Calculated results with some random noise added

Formula & Space group & System & Functional & Remark & Result \\
\hline
theta-Al2O3 & C2/m & nearest-neighbour pair of the N-on-O substitution and the Ga_Al substitutional defect & approximate HSE06 & - & binding energy (positive if they attract) (between neutral defects) 0.36 eV \\
hafnon, HfSiO4 & - & P on Si's site next to P on Si's site & approximate HSE06 & some electrons of P_Si–P_Si(-4) may be the host's own; P_Si–P_Si(-4) may not be converged; some electrons of P_Si(-3) may be the host's own & binding energy of the -4 complex 0.03 eV \\